Estimates from a network trained on simulations for materials that may not exist

Within ML-r²SCAN+rVV10, amorphous B61N22H17 at 2.378 g/cm³ (remark: a learned potential made the glass) is found to have a formation energy of -0.30 eV/atom.

Within ML-r²SCAN and PBEsol, La2S3 (Pnma) is found to have a static dielectric constant of 19.8.

rhombohedral Zn8PtCa3 (R-3m) was studied in ML-OFR2, where its formation energy equals -0.39 eV/atom.

C6H4N10Se2Zn (C2/c) was studied in ML-r²SCAN+rVV10 (remark: without LO-TO splitting), where its highest zone-center phonon equals 3445 cm-1.

amorphous Ge15Se60Te25 was studied in ML-r²SCAN with HSE06's shift (remark: a learned potential made the glass; this method failed a lab check), where its predicted Tauc gap equals 1.16 eV.

Within ML-r²SCAN+rVV10, trigonal SnCd14Te16 (P-3) is found to have a shear modulus of 12.5 GPa.

Within ML-r²SCAN+rVV10, orthorhombic Bi2BaTe4 (Cmcm) is found to have a bulk modulus of 38.3 GPa.

Within ML-r²SCAN with HSE06's shift, Sb0.35In0.35S0.3 glass (remark: a learned potential made the glass; this method failed a lab check) is found to have a predicted Tauc gap of 0.29 eV.

Within ML-r²SCAN, a neutral vacant magnesium site in orthorhombic Mg2C (Pnma) (magnesium chemical potential at its upper limit) is found to have a formation energy of 1.79 eV.

Within ML-r²SCAN, a neutral vacant rhenium site in cubic Re7Ta (Im-3m) (rhenium chemical potential at its upper limit) is found to have a formation energy of 2.41 eV.

Within ML-r²SCAN+rVV10, WS2 monolayer contacted by IrO2(110) is found to have a unrelaxed work of separation of 0.55 J/m².

monoclinic C14H14O2S (Pc) was studied in ML-r²SCAN+rVV10, where its mean lattice thermal conductivity with one isotope of each element at 300 K by the Boltzmann equation in r2SCAN equals 1.35 W/(m K).

Within ML-r²SCAN+rVV10, monolayer WSe2 on AuAl2(111) is found to have a unrelaxed work of separation of 0.49 J/m².

Within ML-r²SCAN+D3, Se0.47Ge0.29Si0.17As0.07 glass (remark: a learned potential made the glass) is found to have a formation energy of -0.14 eV/atom.

Within ML-r²SCAN with HSE06's shift, SiTiHfOx glass (Si:Ti:Hf = 80:13:7) (remark: a learned potential made the glass; this method failed a lab check) is found to have a predicted Tauc gap of 4.92 eV.

Within ML-r²SCAN, Ge0.3Ag0.28S0.24Te0.18 glass (remark: a learned potential made the glass) is found to have a static dielectric constant of 22.7.

Within an ML model of a learned potential, amorphous Be95Nb5 oxide is found to have a density of 3.11 g/cm³.

orthorhombic Mo3InSe6 (Amm2) was studied in ML-r²SCAN, where its predicted band gap equals 0.00 eV.

Within an ML model of a learned potential, silicon titanium oxynitride glass (Si0.56Ti0.44O1.714N0.19) is found to have a density of 2.96 g/cm³.

Within ML-r²SCAN, hexagonal Au2VZr6 (P-62m) is found to have a predicted band gap of 0.00 eV.

Within ML-r²SCAN+rVV10 with HSE06 band edges, Immm Na2PtO2(001) on Pnnm RuAs2(101) is found to have a valence offset (film less substrate) of -0.65 eV.

Within ML-r²SCAN, hexagonal NbY4Po3F9 (P63/mmc) is found to have an electron effective mass of 1.24 m_e.

Within ML-r²SCAN+rVV10, silicon zirconium bismuth oxynitride glass (Si0.66Zr0.17Bi0.17O1.059N0.57) (remark: a learned potential made the glass) is found to have a Young's modulus of 108 GPa.

Within ML-HSE, a monoclinic WSrPb2O6(31-1) slab (C2/m) (from the bulk band edges) is found to have an ionization potential of 6.40 eV.

Within ML-r²SCAN, monoclinic PdCdLa2O6 (P21/c) is found to have a hole mass of 2.32 m_e.

rhombohedral BiAgY4S8 (R3m) was studied in ML-r²SCAN and r²SCAN+rVV10, where its electronic permittivity equals 6.01.

Within ML-GGA-PBEsol, tetragonal CdCu3S4 (I-42m) is found to have a resistivity at 300 K of 26.2 μΩ cm.

Within ML-r²SCAN+rVV10, a tetragonal SnO(001)/cubic ZrO2(110) junction (remark: this method failed a lab check) is found to have a work of separation of 0.52 J/m².

triclinic Ti4Zr6Hf2Sr3Ba9O36 (P-1) was studied in ML-r²SCAN, where its bulk modulus equals 165 GPa.

Within ML-r²SCAN+rVV10, a trigonal Ag2Pd2Zr(01-11) slab (P-3m1) is found to have a work function of 4.26 eV.

Within ML-r²SCAN, tetragonal Mg5NiAg8BPt2 (P4/nmm) is found to have a predicted band gap of 0.00 eV.

Within ML-r²SCANh, tetragonal Ce2N2Te (I4/mmm) (remark: without LO-TO splitting) is found to have a highest zone-center phonon of 536 cm-1.